ZnCdSe (Zn content 56.25%)–Cd0.5625Mg0.4375S0.9375Te0.0625 heterointerface, strained to InP (001) by ML-HSE06+SOC (remark: this method failed a lab check) -> conduction band step from Zn0.5625Cd0.4375Se to Cd0.5625Mg0.4375S0.9375Te0.0625 0.23 eV
In0.6875Al0.3125P/AlAs on GaAs(110) by ML-HSE06+SOC (remark: this method failed a lab check) -> conduction band step from In0.6875Al0.3125P to AlAs -0.08 eV